Rough figures, taken from calculations and perturbed at random.

[approximate HSE06] The ΔEm for 3D migration for vacancy-assisted diffusion of substitutional P on Si sites in silicon carbide (F4̄3m, cubic, 3C, q=0, unpaired electrons: 1) is about 5.36 eV.
Density functional theory with approximate r²SCAN puts the ΔEm for 3D migration for O migration by the interstitial mechanism in ZnS (F-43m, zinc-blende, charge -2) at 2.09 eV.
For the energy barrier for migration within the (0 0 1) plane for vacancy-assisted diffusion of substitutional Ni on Be sites in beryllium oxide (P6₃mc, hexagonal, wurtzite, q=-2, unpaired electrons: 2), the approximate r²SCAN value is about 1.87 eV.
Entry for Zr migration by the interstitial mechanism in TiO2 (I41/amd, anatase, charge +4): approximate HSE06 ΔEm for 3D migration = about 2.0 eV.
System: interstitial Co (Coᵢ) diffusion in zinc sulphide (F4̄3m, cubic, zinc-blende, q=+1, unpaired electrons: 2); functional: approximate r²SCAN; ΔEm for 3D migration: 0.14 eV.
The value we adopt for the approximate HSE06 ΔEm for 3D migration of interstitial As (Asᵢ) diffusion in YAG (Ia3̄d, cubic, garnet, q=-1) (remark: In r2SCAN a form with the displaced host atom further from the guest, or the host further rearranged, lies up to 0.4 eV below the lowest compact form; The lowest form's or the saddle's largest moves, in the smaller cell and then in HSE06, add up to over 0.8 Å, so HSE06's value is less sure) is about 1.29 eV.
When interstitial S (Sᵢ) diffusion in carbon (Fd3̄m, cubic, diamond-cubic, q=0) is treated with approximate HSE06, the ΔEm for 3D migration is 3.59 eV.
For a system consisting of Hf migration by the interstitial mechanism in SrTiO3 (I4/mcm, tetragonal, charge +4), the approximate r²SCAN ΔEm for 3D migration is 3.12 eV.
We consider vacancy-assisted diffusion of substitutional Zr on Hf sites in hafnia (P2₁/c, monoclinic, monoclinic, q=-4), for which the approximate HSE06 migration energy (Em) parallel to [0 0 1] is 3.22 eV.
For vacancy-assisted diffusion of substitutional F on O sites in gallium(III) oxide (C2/m, monoclinic, β-phase, q=+3) (remark: The guest and the vacancy have formal charges of one sign, so they may repel, and be kept together only by the definition), we find the approximate HSE06 migration energy (Em) parallel to [0 1 0] to be 1.58 eV.
Note on Cu migration by the interstitial mechanism in ZrO2 (P42/nmc, tetragonal, charge +2, unpaired electrons: 1) (remark: r2SCAN's barrier changed by +0.36 eV from the smaller supercell to the larger, so it may not be converged in the cell's size; With this defect the whole of the smaller supercell can distort from the tetragonal structure, and fall in r2SCAN by 0.7 eV; The lowest form's or the saddle's largest moves, in the smaller cell and then in HSE06, add up to over 0.8 Å, so HSE06's value is less sure): ΔEm for 3D migration with approximate r²SCAN is about 1.78 eV.
For W migration by the interstitial mechanism in ZrSiO4 (I41/amd, zircon-type, charge +6), the approximate r²SCAN migration energy (Em) parallel to [0 0 1] is about 1.6 eV.
Result for C migration by the interstitial mechanism in Si2N2O (Cmc21, orthorhombic, charge 0) (remark: At the highest saddle the closed shell isn't the lowest electronic state), approximate HSE06 level, ΔEm for 3D migration: 3.13 eV.
Checked the approximate r²SCAN ΔEm for 3D migration for vacancy-assisted diffusion of substitutional P on As sites in boron arsenide (F4̄3m, cubic, zinc-blende, q=-1, unpaired electrons: 2) (remark: In r2SCAN the search met a form with two or more host atoms on other elements' sites, 4.1 eV under the path's top) and got about 6.42 eV.
Going by approximate HSE06, the energy barrier for migration within the (0 1 0) plane for vacancy-assisted diffusion of substitutional La on Hf sites in hafnia (Pca2₁, orthorhombic, polar orthorhombic, q=-5) (remark: The r2SCAN search in 96 sites also met a path whose top is at only about 2.7 eV) should be 2.73 eV.
This section concerns vacancy-assisted diffusion of substitutional Ti on La sites in lanthana (P3̄m1, trigonal, hexagonal, q=-2), whose energy barrier for migration within the (0 0 1) plane in approximate r²SCAN is 1.8 eV.
